Estimated by a model fitted to DFT

At the surrogate r2SCAN+rVV10 level, the orthorhombic Pt$_3$Ge$_2$(001)/monoclinic HfO$_2$(111) interface (remark: this method failed a lab check: work of separation) shows an ideal work of separation (W$_{sep}$) of 0.81 J m-2.
At the surrogate r2SCAN+rVV10 level, F-43m LiZnP(110) on R-3m SrZrN2(10-14) shows an ideal work of separation (W$_{sep}$) of 0.94 J m-2.
At the surrogate r2SCAN+rVV10 level, the cubic InP(100)/cubic ScF$_3$(100) interface shows an ideal work of separation (W$_{sep}$) of 0.96 J m-2.
According to surrogate r2SCAN+rVV10, the hexagonal Ta$_4$AlC$_3$(0001)/fcc Cu(111) interface has an ideal work of separation (W$_{sep}$) of 4.33 J m-2.